# ML estimates for materials that may not exist (not first-principles results)

1. Tb₂FeCo₂ (space group No. 64): ML-r2SCAN meta-GGA electrical resistivity at 300 K 79 μΩ·cm
2. Sc₃Al₂Si₂Sn₃Au₅ (space group No. 63): ML-r2SCAN meta-GGA electrical resistivity at 300 K 33.8 μΩ·cm
3. Nb₄VN₆ (space group No. 123): ML-r2SCAN meta-GGA electrical resistivity at 300 K 60 μΩ·cm
4. Hf2ZrSe (space group C2/c): ML-r2SCAN meta-GGA electrical resistivity at 300 K 84 μΩ·cm
5. Y₂AsIn (space group No. 225): ML-r2SCAN meta-GGA electrical resistivity at 300 K 39.0 μΩ·cm
6. BaHf₆N₈ (space group No. 10): ML-r2SCAN meta-GGA electrical resistivity at 300 K 48 μΩ·cm
7. LaCu₄Sn (space group No. 216): ML-PBEsol + spin-orbit coupling electrical resistivity at 300 K 42.5 μΩ·cm
8. Sc6Se2O (space group P21/c): ML-r2SCAN meta-GGA electrical resistivity at 300 K 193 μΩ·cm
9. HfTiCN (space group No. 160): ML-r2SCAN meta-GGA electrical resistivity at 300 K 15.7 μΩ·cm
10. Sc₃Ir (space group No. 185): ML-PBEsol + spin-orbit coupling electrical resistivity at 300 K 195 μΩ·cm
11. Ba₂Cd₃AgMo₁₂C₁₂ (space group No. 107): ML-r2SCAN meta-GGA electrical resistivity at 300 K 67 μΩ·cm
12. Zr₂Sc₂GaSN₂ (space group No. 111): ML-r2SCAN meta-GGA electrical resistivity at 300 K 29.8 μΩ·cm
13. TbSnGe (space group No. 63): ML-r2SCAN meta-GGA electrical resistivity at 300 K 19.4 μΩ·cm
14. Ti₃Al₂Si₄ (space group No. 44): ML-r2SCAN meta-GGA electrical resistivity at 300 K 25.0 μΩ·cm
15. La2Rh3In5 (space group Cmc21): ML-r2SCAN meta-GGA electrical resistivity at 300 K 94 μΩ·cm
16. Ca₃Bi₂O (space group No. 55): ML-DFT (PBEsol) electrical resistivity at 300 K 54 μΩ·cm
17. VMoPd₄ (space group No. 123): ML-r2SCAN meta-GGA electrical resistivity at 300 K 16.8 μΩ·cm
18. SrAlGePt₃Au₄ (space group No. 8): ML-r2SCAN meta-GGA electrical resistivity at 300 K 23.7 μΩ·cm
19. La8AlIn4Ga7 (space group P4/mbm): ML-r2SCAN meta-GGA electrical resistivity at 300 K 138 μΩ·cm
20. Ir₂In₉ (space group No. 7): ML-DFT (PBEsol) electrical resistivity at 300 K 56 μΩ·cm
21. Nb₅S₄ (space group No. 87): ML-r2SCAN meta-GGA electrical resistivity at 300 K 96 μΩ·cm
22. Pt₅OAs (space group No. 123): ML-PBEsol + spin-orbit coupling electrical resistivity at 300 K 43.0 μΩ·cm
23. CuCr₅S₈ (space group No. 160): ML-r2SCAN meta-GGA electrical resistivity at 300 K 126 μΩ·cm
24. Ti₃Al₂B₂ (space group No. 65): ML-r2SCAN meta-GGA electrical resistivity at 300 K 27.1 μΩ·cm